Surrogate-model predictions

P43212 ZnP2(001) on P42/mmc PtS(101) / ML-predicted r2SCAN+rVV10 / separation work: 1.31 J/m²
ReB2(10−10) (rhenium diboride structure)–Pt3Sn(111) interface / ML-predicted r2SCAN+rVV10 (remark: this method has passed no lab check, and failed one on pairs that react) / ideal work of separation (W_sep): 4.04 J/m²
Mo-terminated Mo3Si(110) (A15 structure)–Rh(001) interface / ML-predicted r2SCAN+rVV10 (remark: this method has passed no lab check, and failed one on pairs that react) / ideal work of separation (W_sep): 5.58 J/m²
MoO3(100) (Pnma) on a Cu2ZnSnS4(001) (I-4) substrate / ML-predicted r2SCAN+rVV10 / separation work: 0.7 J/m²
Fm-3m CdF2(111) on F-43m ZnS(111)A / ML-predicted r2SCAN+rVV10 / separation work: 1.03 J/m²
Fm-3m SnTe(110) on P-43m Cu3NbSe4(110) / ML-predicted r2SCAN+rVV10 / separation work: 0.61 J/m²
LaOCl(001) (P4/nmm) on a BiVO4(010) (C2/c) substrate / ML-predicted r2SCAN+rVV10 / separation work: 0.29 J/m²
NiSi(011) (MnP structure)–Ba(110) interface / ML-predicted r2SCAN+rVV10 (remark: this method has passed no lab check, and failed one on pairs that react) / ideal work of separation (W_sep): 2.28 J/m²
Fm-3m Rb2Te(110) on Cmcm Al2TiO5(010) / ML-predicted r2SCAN+rVV10 / separation work: 0.52 J/m²
Pm(0001) (P6_3/mmc) on a LaCrO3(100) (Pnma) substrate / ML-predicted r2SCAN+rVV10 (remark: this method failed a lab check: work of separation) / separation work: 2.45 J/m²
ScRh3(111) (Pm-3m) on an Os(10-11) (P6_3/mmc) substrate / ML-predicted r2SCAN+rVV10 / separation work: 5.64 J/m²
Ti2AlC(0001) (P6_3/mmc) on a ZrGe(001) (Pnma) substrate / ML-predicted r2SCAN+rVV10 / separation work: 3.6 J/m²
P63/mcm Sc5Si3(10-10) on Cmcm Fe3Al2Si4(010) / ML-predicted r2SCAN+rVV10 / separation work: 3.2 J/m²
C2/m NbSb2(10-1) on Fm-3m Cs2SnCl6(111) / ML-predicted r2SCAN+rVV10 (remark: this method failed a lab check: work of separation) / separation work: 0.24 J/m²
P213 CoSi(100) on C2/m TiO(20-1) / ML-predicted r2SCAN+rVV10 / separation work: 2.65 J/m²
Ag(111) (Fm-3m) on a W(110) (Im-3m) substrate / ML-predicted r2SCAN+rVV10 / separation work: 3.14 J/m²
TiH2(101) (I4/mmm) on a Tl(10-11) (P6_3/mmc) substrate / ML-predicted r2SCAN+rVV10 / separation work: 0.94 J/m²
P4/mmm FePt(001) on Pm-3n V3Sb(110) / ML-predicted r2SCAN+rVV10 / separation work: 6.24 J/m²
Li2Te(110) (Fm-3m) on a Ba2ZnAs2(010) (Ibam) substrate / ML-predicted r2SCAN+rVV10 / separation work: 0.51 J/m²
Ti-terminated Ti5Si3(10−11) (Mn5Si3 structure)–Ta(110) interface / ML-predicted r2SCAN+rVV10 (remark: this method has passed no lab check, and failed one on pairs that react) / ideal work of separation (W_sep): 4.12 J/m²
Ir(111) (Fm-3m) on a HfO2(110) (Pca2_1) substrate / ML-predicted r2SCAN+rVV10 (remark: this method failed a lab check: work of separation) / separation work: 1.96 J/m²
ThN(111) (Fm-3m) on a ZnS(10-10) (P6_3mc) [4H polytype] substrate / ML-predicted r2SCAN+rVV10 (remark: this method failed a lab check: work of separation) / separation work: 1.99 J/m²
RhSi(110) (P2_13) on a Nb3B4(001) (Immm) substrate / ML-predicted r2SCAN+rVV10 / separation work: 4.07 J/m²
PtCoO2(01−12) (delafossite structure)–Sr(001) interface / ML-predicted r2SCAN+rVV10 (remark: this method has passed no lab check, and failed one on pairs that react) / ideal work of separation (W_sep): 2.22 J/m²
GeO2(100) (P4_2/mnm) on a PbBrF(001) (P4/nmm) substrate / ML-predicted r2SCAN+rVV10 / separation work: 0.2 J/m²
Pd(100) (Fm-3m) on a TlCl(100) (Pm-3m) substrate / ML-predicted r2SCAN+rVV10 (remark: this method failed a lab check: work of separation) / separation work: 0.94 J/m²
Nb2B3(010) (Cmcm) on a CdTe(110) (F-43m) substrate / ML-predicted r2SCAN+rVV10 (remark: this method failed a lab check: work of separation) / separation work: 1.92 J/m²
Si(100) (Fd-3m) on a Cu3TaS4(100) (P-43m) substrate / ML-predicted r2SCAN+rVV10 / separation work: 0.81 J/m²
Pm-3m VTc(111) on P6/mmm SrPd5(10-10) / ML-predicted r2SCAN+rVV10 / separation work: 4.46 J/m²
LaCd(110) (Pm-3m) on a KCl(110) (Fm-3m) substrate / ML-predicted r2SCAN+rVV10 (remark: this method failed a lab check: work of separation) / separation work: 0.49 J/m²
Na(100) (Im-3m) on a Ca(100) (Fm-3m) substrate / ML-predicted r2SCAN+rVV10 / separation work: 0.57 J/m²
Im-3m Cr(100) on R-3m Bi4Se3(0001) / ML-predicted r2SCAN+rVV10 / separation work: 2.32 J/m²